MgH20C33N7O16 (P42/mnm) by ML-r2SCAN + SOC => conduction spin splitting 0.0 meV
Ra3W2O6N2 (R-3m) by ML-r2SCAN + SOC => conduction spin splitting 0.0 meV
C12H9IN2O2Ru (P-1) by ML-r2SCAN + SOC => conduction spin splitting 0.0 meV
CsMgRhH6 (F-43m) by ML-r2SCAN + SOC => conduction spin splitting 0.0 meV
C9H11N3O2Cr (Cc) by ML-r2SCAN + SOC => conduction spin splitting 0.1 meV
TlAgSO4 (P63) by ML-r2SCAN + SOC => conduction spin splitting 0.0 meV
MgZn2S3 (Cc) by ML-r2SCAN + SOC => conduction spin splitting 0.0 meV
Ge8Cl8CdN4Se2 (C2/c) by ML-r2SCAN + SOC => conduction spin splitting 0.0 meV